# Values estimated by a neural network

Task: estimate the ML-r²SCAN+rVV10 result for amorphous In0.35As0.11Sb0.54 (remark: a learned potential made the glass).
Answer: energy of formation -0.05 eV per atom

Q: What does ML-r2SCAN give for In3SnGeSbAs2 (space group R3m)?
A: The estimated E_gap is 0.00 eV.